Surrogate-model predictions

1. SrCuAs(0001)/CaMg$_{2}$As$_{2}$(0001) interface: ML-estimated r²SCAN+rVV10 work of separation 1.19 J/m2